Machine-learning estimates for known or invented materials.

ML-DFT (r2SCAN) run on AgLuGeTe3 (R3m) finished: modulus of elasticity in shear = 19.1 GPa
ML-DFT (r2SCAN) run on CaSc (Cmcm) finished: modulus of elasticity in shear = 17.0 GPa